# Output of a DFT surrogate for known or invented materials

| crystal | space group | system | method | remark | trap level Et − Ev (0/−1) [eV] |
|---|---|---|---|---|---|
| SiO2 | Pbca, #61 | B_{Si} | ML-r2SCAN with HSE06 band edges | further charges may be stable | 2.28 |
| CaScBO4 | P2_1/m, #11 | Fe_{Ca} | ML-DD-RSH-CAM | further charges may be stable | 5.85 |
| KCdAs | P4/nmm, #129 | V_{K} | ML-HSE06 hybrid DFT | further charges may be stable | 0.02 |
| TlZnAsO4 | P2_1, #4 | N_{O} | ML-r2SCAN with HSE06 band edges | further charges may be stable | 1.91 |
| KCuS | Pnma | interstitial H | ML-r2SCAN+rVV10 with HSE06 band edges | further charges may be stable | 1.74 |
| Be2TeS | I-42d, #122 | Li_{Be} | ML-r2SCAN with HSE06 band edges | further charges may be stable | 0.66 |
| BaGaSnH | P3m1, #156 | K_{Ba} | ML-r2SCAN with HSE06 band edges | further charges may be stable | 0.01 |
| TlCd(NO2)3 | R3, #146 | Cd_{Tl} | ML-r2SCAN with HSE06 band edges | further charges may be stable | 2.81 |
| MgP2 | P4_32_12, #96 | Ge_{P} | ML-r2SCAN with HSE06 band edges | further charges may be stable | 1.18 |
| CdZn3S4 | P-43m, #215 | Li_{Zn} | ML-HSE06 hybrid DFT | further charges may be stable | 0.19 |
| ZnS | R3m, #160 | Mg_{Zn} | ML-HSE06 hybrid DFT | further charges may be stable | 3.76 |
| Ca2(Se2O5)(SeO3) | P-1, #2 | Na_{Ca} | ML-r2SCAN with HSE06 band edges | further charges may be stable | 1.45 |
| alpha-Li3BO3 | - | N_{O} | ML-r2SCAN with HSE06 band edges | further charges may be stable | 3.28 |
| Sr6AsP3 | P1 | P vacancy | ML-DD-RSH-CAM | further charges may be stable | 2.08 |
| BaAs2O6 | C2/c, #15 | K_{Ba} | ML-HSE06 hybrid DFT | further charges may be stable | 0.69 |
| ZrO2 | P2_1/c, #14 | Nb_{Zr} | ML-r2SCAN with HSE06 band edges | further charges may be stable | 4.35 |
| Ca2Cu3O5 | Cmmm | Li on Ca's site | ML-HSE06 hybrid DFT | further charges may be stable | 0.16 |
| SrCuTeF | P4/nmm | Te vacancy | ML-DD-RSH-CAM | further charges may be stable | 2.37 |
| ZnO | P6_3mc, #186 | C_{O} | ML-HSE06 hybrid DFT | further charges may be stable | 2.21 |
| Sr2InNbO6 | C2/m, #12 | N_{O} | ML-HSE06 hybrid DFT | further charges may be stable | 1.80 |
| C12H16N2 | P21/c | N vacancy | ML-DD-RSH-CAM | further charges may be stable | 5.01 |
| CaGe2S4 | Pnma, #62 | Ca_{Ge} | ML-r2SCAN with HSE06 band edges | further charges may be stable | 1.24 |
| YBO2Se | Cmc2_1, #36 | Ho_{Y} | ML-HSE06 hybrid DFT | further charges may be stable; 4f levels left out | 3.32 |
| MgAlBi3As4Se | Pc, #7 | Zr_{Al} | ML-HSE06 hybrid DFT | further charges may be stable | 0.90 |
| BaHf(PO4)2 | C2/m | K on Ba's site | ML-HSE06 hybrid DFT | further charges may be stable | 0.64 |
| PoSe | P1, #1 | N_{Se} | ML-HSE06 hybrid DFT | further charges may be stable | 0.11 |
| Ruddlesden–Popper Ba3Zr2O7 | - | K_{Ba} | ML-r2SCAN with HSE06 band edges | further charges may be stable | 0.80 |
| PKU-5 (Al4B6O15) | - | Pt on Al's site | ML-HSE06 hybrid DFT | further charges may be stable | 4.38 |
| LiTa3O8 | C2/c, #15 | H_{i} | ML-DD-RSH-CAM | further charges may be stable | 5.74 |
| ZrNb3ZnPdO11 | Pnma, #62 | Nb_{i} | ML-HSE06 hybrid DFT | further charges may be stable | 1.80 |
| CsSmSiS4 | P2_12_12_1, #19 | Pt_{Si} | ML-r2SCAN+rVV10 with HSE06 band edges | further charges may be stable; 4f levels left out | 2.09 |
| Zn2SeO4(TeO3) | P-1, #2 | N_{O} | ML-r2SCAN with HSE06 band edges | further charges may be stable | 1.87 |